# Machine-learning estimates (not first-principles results)

ML-r²SCAN run on Li2FeSiO4 (Pmn21) finished: ion-clamped dielectric constant (r²SCAN) = 3.13
ML-r²SCAN run on CaZnTi2O6 (C2/c) finished: ion-clamped dielectric constant (r²SCAN) = 3.92
ML-r²SCAN run on CaTi(BO3)2 (R-3) finished: high-frequency dielectric constant ε∞ = 3.79
ML-r2SCAN+U+rVV10 and HSE06 run on Hf3V4In3MoF24 (P1) finished: high-frequency dielectric constant ε∞ = 2.73
ML-r²SCAN run on LaHCl2 (P6_3/mmc) finished: ion-clamped dielectric constant (r²SCAN) = 3.58
ML-HSE06 run on CsSm(CO3)2 (C2/c) finished: high-frequency dielectric constant ε∞ = 2.68
ML-r²SCAN run on Zn3(AsO4)2 (R3) finished: ion-clamped dielectric constant (r²SCAN) = 3.15
ML-r²SCAN run on cupric pyrophosphate (C2/c) finished: high-frequency dielectric constant ε∞ = 3.42
ML-HSE06, on the structure from r2SCAN run on CaCd2ZnS4 (C2) finished: HSE06 electronic dielectric constant = 4.66
ML-HSE06 run on CaMnO2 (P-3m1) finished: high-frequency dielectric constant ε∞ = 3.94
ML-r2SCAN+U and HSE06 run on Mn3CrO4 (Cmmm) finished: high-frequency dielectric constant ε∞ = 4.87
ML-HSE06 run on CuSbVO6 (P2_1) finished: high-frequency dielectric constant ε∞ = 4.80